Surrogate-model predictions

{"formula": "SiC", "sg": "P63mc", "case": "Sn migration by the interstitial mechanism, 4H, charge +4", "xc": "estimated r2SCAN", "migration barrier [eV]": 3.62}
{"formula": "m-zirconia", "case": "Ba-N pair (Ba_Zr–N_O)", "xc": "ML-HSE06", "pairing energy (isolated defects minus complex) for Fermi level at the host's own trapped hole's level [eV]": 1}
{"formula": "C-type scandium oxide", "case": "Ge-H pair (Ge_Sc–H_i)", "xc": "ML-predicted HSE06", "pairing energy (isolated defects minus complex) for neutral defects [eV]": 3.67}
{"formula": "m-hafnium oxide", "case": "Mo-Ta pair (Mo_Hf–Ta_Hf)", "xc": "ML-estimated HSE06", "pairing energy (isolated defects minus complex) for neutral defects [eV]": 0.23}
{"formula": "β-gallium oxide", "sg": "C2/m", "case": "Mo-Ni pair (Mo_Ga–Ni_i)", "xc": "ML-HSE06", "remark": "shallow levels aren't counted", "(+2/+1) double donor level above the valence band [eV]": 2.53}
{"formula": "alpha-quartz germanium dioxide", "sg": "P3_121", "case": "Hf-Zn pair (Hf_Ge–Zn_Ge)", "xc": "estimated HSE06", "pairing energy (isolated defects minus complex) for Hf_Ge^0 + Zn_Ge^+1 → (Hf_Ge-Zn_Ge)^+1 [eV]": 0.67}
{"formula": "α-Al2O3", "sg": "R-3c", "case": "C on O's site next to Li on Al's site", "xc": "surrogate HSE06", "remark": "shallow levels aren't counted", "(+3/+2) triple donor level above the valence band [eV]": 1.98}
{"formula": "zirconium silicate (ZrSiO4)", "sg": "I4_1/amd", "case": "Cu-H pair (Cu_Si–H_i)", "xc": "surrogate HSE06", "pairing energy (isolated defects minus complex) for Cu_Si^-2 + H_i^+1 → (Cu_Si-H_i)^-1 [eV]": 1.71}
{"formula": "bulk 2H-tungsten disulfide", "case": "interstitial Be (Be_i) diffusion, charge state +2", "xc": "estimated HSE06", "migration barrier [eV]": 0.6}
{"formula": "silicon-I", "case": "substitutional N adjacent to substitutional vanadium", "xc": "ML-estimated HSE06", "pairing energy (isolated defects minus complex) for neutral defects [eV]": 1.76}
{"formula": "diamond-cubic germanium", "sg": "Fd-3m", "case": "Bi–vacancy pair (Bi_Ge–V_Ge)", "xc": "ML-predicted HSE06", "remark": "shallow levels aren't counted", "(0/-1) acceptor level above the valence band [eV]": 0.18}
{"formula": "2H-WSe2", "sg": "P63/mmc", "case": "In on W's site next to P on Se's site", "xc": "surrogate HSE06", "pairing energy (isolated defects minus complex) for neutral defects [eV]": 0.46}